ML estimates (not first-principles results).

formula & space group & case & method & remark & result \\
\hline
KTaO$_{3}$/NaSbO$_{3}$, coherently strained to (001)-oriented SrZrO$_{3}$ & - & - & an ML model of a dielectric-dependent hybrid + spin-orbit coupling & this method failed a lab check & conduction band discontinuity ΔE$_{c}$ (positive if higher in the second layer) -1.46 eV \\
La4TeS5 & C2/m & - & ML-r²SCAN & - & modulus of rigidity (G) 19.4 GPa \\
LaScO$_{3}$/LaGa$_{x}$Sc$_{1-x}$O$_{3}$ (x = 0.5), coherently strained to (001)-oriented LaScO$_{3}$ & - & - & an ML model of a dielectric-dependent hybrid + spin-orbit coupling & this method failed a lab check & valence band discontinuity ΔE$_{v}$ (positive if higher in the first layer) -0.04 eV \\
R-3m PtCoO2(0001) on Pn-3m Ag2O(110) & - & - & ML-r2SCAN+rVV10 with HSE06 band edges & this method failed a lab check & Schottky barrier Φ$_{n}$ 0.14 eV \\
C$_{18}$H$_{30}$CoN$_{8}$S$_{10}$ & #2 & - & ML-r2SCAN+rVV10 & - & electron effective mass 15.9 m₀ \\
Ba(SCN)$_{2}$ (barium thiocyanate) & #15 & $\mathrm{N_{S}}$ defect & ML-HSE06 & further charges may be stable & ε(0/1-) − E$_{v}$ 1.82 eV \\
amorphous Sb25Te50As25 & - & - & ML-r2SCAN+rVV10 & a learned potential made the glass & E 21.4 GPa \\
Sn2C2S6 & Pc & at 300 K & ML-r2SCAN+rVV10 & - & lattice contribution to thermal conductivity in the isotopically pure limit 0.64 W m⁻¹ K⁻¹ \\
26.3Lu$_{2}$O$_{3}$-38.2ZrO$_{2}$-30.3BaO-5.3Nb$_{2}$O$_{5}$ glass (mol%) & - & - & ML-r2SCAN with HSE06's shift & a learned potential made the glass; this method failed a lab check & estimated Tauc bandgap E$_{g}$ 4.78 eV \\
Ca5Ge3 on GaP(001) & - & - & ML-r²SCAN & - & interface energy per unit area -0.33 J m⁻² \\
double perovskite strontium gadolinium tantalate & - & $\mathrm{O_{i}}$ defect & ML-r2SCAN with HSE06 band edges & further charges may be stable & ε(1+/0) − E$_{v}$ 0.95 eV \\
ZnIn4As4Te & Cc & - & ML-r2SCAN and r2SCAN+rVV10 & - & low-frequency dielectric constant 15.1 \\
RhIn–H-terminated diamond(100) interface & - & - & ML-r2SCAN with HSE06 band edges & this method failed a lab check & Schottky barrier Φ$_{n}$ 4.91 eV \\
Mg0.375Zn0.625O/Al0.125Ga0.875N on In0.3125Al0.6875N(0001) & - & - & ML-HSE06 + spin-orbit coupling & this method failed a lab check & valence band discontinuity ΔE$_{v}$ (positive if higher in the first layer) -0.24 eV \\
In$_{x}$Al$_{1-x}$P (x = 0.3125)/AlAs$_{1-x}$P$_{x}$ (x = 0.8125), coherently strained to (001)-oriented Ge & - & - & ML-HSE06 + spin-orbit coupling & this method failed a lab check & conduction band discontinuity ΔE$_{c}$ (positive if higher in the second layer) -0.23 eV \\
monolayer WSi2N4 on Mo(111) & - & - & ML-r2SCAN+rVV10 with HSE06 band edges & this method failed a lab check & Schottky barrier Φ$_{n}$ 0.26 eV \\